About these data: all values are estimated by a machine-learned model of the named method and are neither calculated nor measured. Some random noise has been added.

The estimated r2SCAN value of the interface segregation energy (referenced to the dopant inside the semiconductor, negative if the best interface site attracts it) for an interstitial Hf atom at the junction of HfGe and SiGe(100) (remark: an idealized interface) is -3.1 eV.
In estimated r2SCAN, the minimum segregation energy (interface minus semiconductor interior, at the most favourable site) associated with an extra Cu atom between lattice sites at the interface that SiGe(100) forms with Sb (arsenic type) (remark: an idealized interface) is -1.31 eV.
In estimated r2SCAN, the interfacial dopant segregation energy associated with the Ga_Si substitutional defect at the interface of Si(100) with an overlayer of YIn3 (remark: an idealized interface) is -0.94 eV.
In this work, the segregation energy (minimum dopant energy over interface sites minus its energy within the semiconductor) for Be occupying one Si site at the Si(111) face beneath a layer of Pd2Ge (remark: an idealized interface) at the estimated r2SCAN level is -1.3 eV.
Going by estimated r2SCAN, the segregation energy (minimum dopant energy over interface sites minus its energy within the semiconductor) for N substituting for Si at the interface of La on SiGe(100) (remark: an idealized interface) should be -3.4 eV.
This section concerns interstitial Mn at the junction of WGe2 (MoSi2 type) and Si(100) (remark: an idealized interface), whose segregation energy (final minus initial energy as the dopant leaves the semiconductor interior for the best interface site) in estimated r2SCAN is -1.6 eV.
[estimated r2SCAN] The segregation energy per dopant atom for Os (hcp) on Si(100) with one Cl atom in an interstitial position at the interface (remark: an idealized interface) is -3.31 eV.
At the estimated r2SCAN level, the bulk-to-interface transfer energy (dopant energy at the best interface site minus that in the semiconductor) for Gd3Si5 (AlB2 type with ordered vacancies) on Si(110) with an interstitial H atom at the interface (remark: an idealized interface) is -1.1 eV.
The value we adopt for the estimated r2SCAN bulk-to-interface segregation energy of an extra Ni atom between lattice sites placed at the Pb-on-Si(100) interface (remark: an idealized interface) is about -0.7 eV.
The short answer is that the estimated r2SCAN segregation energy per atom (most stable interface position minus a position inside the semiconductor) for the C interstitial sitting between the HfNi2Si2 film and the Si(111) surface (remark: an idealized interface) is about -2.2 eV.
The short answer is that the estimated r2SCAN segregation energy (minimum dopant energy over interface sites minus its energy within the semiconductor) for Gd3Si5 on SiGe(100) with S occupying one Si site at the interface (remark: an idealized interface) is -4.87 eV.
The estimated r2SCAN functional places the dopant segregation energy (best interface site relative to the semiconductor interior, negative if the interface is preferred) for the H interstitial at the interface that SiGe(100) forms with NbIr (remark: an idealized interface) at -1.9 eV.
Our estimated r2SCAN estimate of the segregation energy (final minus initial energy as the dopant leaves the semiconductor interior for the best interface site) for C on a host lattice site located at the SiGe(100)/TiGe2 boundary (remark: an idealized interface) is about -1.3 eV.
The segregation energy (negative when the best interface site is more stable than a site inside the semiconductor) that estimated r2SCAN assigns to Sb at a site normally held by Ge at the junction of ScSi and Ge(100) (remark: an idealized interface) is -1.3 eV.
With the estimated r2SCAN functional, the segregation energy (best interface site versus semiconductor bulk, negative values favour pile-up) for substitutional N at an interface site in the V3Pd/Si(111) stack (remark: an idealized interface) works out to -2.2 eV.
At the estimated r2SCAN level, the segregation energy (negative when the best interface site is more stable than a site inside the semiconductor) for an extra Zr atom between lattice sites where Pd (fcc) meets Si(111) (remark: an idealized interface) is about -1.50 eV.
